Properties predicted by machine learning for possibly hypothetical materials (not simulated directly).

When Rh6MnMo (P-6m2, hexagonal) is calculated with ML-DFT (r2SCAN), the predicted band gap E_g is 0.0 eV.